Task: estimate the ML model of a learned potential result for glassy Si₂₅.₂Sr₇.₈Ta₂.₅O₆₄.₅.
Answer: volumetric mass density 3.16 g/cm^3

Q: What does ML-r²SCAN+rVV10 with HSE06 band edges give for a film of tetragonal TiSb₂(112) on cubic ZnS(110) (remark: this method failed a lab check)?
A: The electron barrier height is 1.43 eV.

Task: estimate the ML-PBEsol result for BaCaLa6In4 in P4/mmm.
Answer: electron-phonon resistivity at 300 K 124 micro-ohm cm

Q: What does ML-r²SCAN give for amorphous Co71Au23Zr6 (remark: a learned potential made the glass; the modulus is about 15% above a fully relaxed glass's)?
A: The Young's modulus E is 116 GPa.

Q: What does ML-r²SCAN+U and HSE06 give for NaLa₂FeO₆ in R3̄?
A: The static relative permittivity is 24.7.

Q: What does ML-r²SCAN+rVV10 with HSE06 band edges give for Sb(0001) on LaScO3(010) (orthorhombic perovskite structure)?
A: The electron barrier height is 2.94 eV.

Task: estimate the ML-r²SCAN result for NaSrAsO₄ in P2₁/m.
Answer: electronic part of the relative permittivity (ε_el) 2.67

Task: estimate the ML-r²SCAN+U result for VGaF₆ in R3̄.
Answer: hole effective mass 20.6 m_0

Task: estimate the ML-r²SCAN result for the (110) surface of YTiNbMo2O12 in Cm (from the bulk band edges).
Answer: ionization potential 8.59 eV

Task: estimate the ML-r²SCAN+rVV10 result for glassy gallium-germanium-tellurium (34 at.% Ga, 37 at.% Ge and 29 at.% Te) (remark: a learned potential made the glass).
Answer: ΔE_f -0.05 eV/atom

Q: What does ML-r²SCAN+rVV10 give for the (11̄0) surface of SnGeO₂F₄ in P1̄ (from the bulk band edges)?
A: The ionization potential is 10.05 eV.

Q: What does ML-r²SCAN+rVV10 give for amorphous Ba77Ga23 oxide (remark: a learned potential made the glass)?
A: The ΔE_f is -2.71 eV/atom.

Q: What does ML-r²SCAN give for VIr₃In₂ in P4/mmm?
A: The incompressibility is 211 GPa.

Task: estimate the ML-r²SCAN+D3 result for amorphous Ge21Si8S33Se38 (remark: a learned potential made the glass).
Answer: estimated E_gap (excl. tail states) 2.06 eV

Q: What does ML-r²SCAN give for the (101̄4) surface of LaY(ScO₃)₂ in R3̄?
A: The ionization potential is 5.73 eV.

Task: estimate the ML-r²SCAN result for AgCdZr₂F₁₁ in P1̄ (remark: without LO-TO splitting).
Answer: highest phonon wavenumber at q = 0 (without LO–TO splitting) 601 1/cm

Q: What does ML-r²SCAN give for Sc₂MgRh₅B₂ in P4/mbm?
A: The estimated bandgap is 0.00 eV.

Q: What does ML-r²SCAN give for CdAu2SnS4 in C2/m?
A: The E_f is -0.37 eV/atom.

Q: What does ML-r²SCAN give for a neutral oxygen-site vacancy (V_O) in TlTi₂CO₂ in P6₃/mmc (O-rich conditions)?
A: The energy of formation is 5.37 eV.

Task: estimate the ML-r²SCAN with HSE06 band edges result for GdB₂/AlN(101̄0) (remark: this method failed a lab check; 4f levels left out).
Answer: electron barrier height 2.57 eV

Q: What does ML-r²SCAN give for Pd₃Nb in contact with a-SiO₂ (remark: a learned potential made the glass)?
A: The work per unit area to separate the interface without relaxation is 0.50 J/m^2.

Task: estimate the ML-r²SCAN+rVV10 result for amorphous As34Se19Te25S22 (remark: a learned potential made the glass).
Answer: volumetric mass density 4.43 g/cm^3

Q: What does ML-r²SCAN+rVV10 give for Gd2SiBr2 in P-3m1?
A: The hole effective mass is 1.26 m_0.

Q: What does ML-r²SCAN+rVV10 give for Rb₂Mg₃Si₃Ag₆Te₇Se₆ in Pm?
A: The CBM effective mass is 0.29 m_0.